# Predictions of a model fitted to DFT for real and hypothetical materials

Calculations on Zr2TiGa2 (space group Immm) with ML-r²SCAN yield an enthalpy of formation of -0.55 eV/atom.
With ML-r²SCAN, we obtain for NaLi6Mg (space group P-6m2) an enthalpy of formation of 0.01 eV/atom.
Calculations on Y<sub>3</sub>Al<sub>2</sub>MoO<sub>9</sub> (space group P-3m1) with ML-r2SCAN+U yield an enthalpy of formation of -3.39 eV/atom.
Calculations on Sn3MoO6 (space group R3) with ML-r²SCAN yield an enthalpy of formation of -1.62 eV/atom.
Calculations on K<sub>8</sub>Ba<sub>2</sub>Mo<sub>4</sub>ReO<sub>20</sub>(AsO<sub>4</sub>) (space group P1) with ML-HSE yield an enthalpy of formation of -2.13 eV/atom.
Calculations on AuSiLaO<sub>5</sub> (space group P-3) with ML-r²SCAN yield an enthalpy of formation of -2.40 eV/atom.
With ML-r2SCAN+rVV10, we obtain for K<sub>8</sub>I<sub>3</sub>Br<sub>4</sub>Cl (space group R-3m) an enthalpy of formation of -1.90 eV/atom.
Calculations on Y5Pd4Cu (space group P4/mmm) with ML-r²SCAN yield an enthalpy of formation of -0.75 eV/atom.